Estimates for ideal, clean interfaces

compound, theory, remark, work of separation [J/m²]
cubic TiIr3(111)/cubic Li2Te(111) interface, ML-estimated r2SCAN+rVV10, this method failed a lab check: work of separation, 1.16
P-6m2 WC(11-20) on Pm-3m TmAu(111), ML-estimated r2SCAN+rVV10, -, 3.41